According to ML-DFT-r2SCAN, ZnInPSe (space group R3m) has a shear modulus μ of 31.4 GPa.